| compound | space group | system | functional | result |
|---|---|---|---|---|
| Tb2NiCo3 | R-3m | (10-14) surface | ML-DFT-r2SCAN | adsorption energy of COOH by r2SCAN -2.94 eV |
| Ta₈TiC₈(11-20) surface | P6/mmm | - | ML-RPBE | adsorption energy of N by RPBE -1.57 eV |
| Ga₄As₃P(100) surface | P-43m | - | ML-DFT-r2SCAN | adsorption energy of OH by r2SCAN -0.19 eV |
| La₃Ge₂Si(010) surface | Pnnm | - | ML-RPBE | adsorption energy of O by RPBE -1.94 eV |